Surrogate-model predictions

At the ML-estimated r²SCAN+rVV10 level, a ZrPtGe(001)/PrH2(111) junction shows a work of interfacial separation of 2.55 J/m².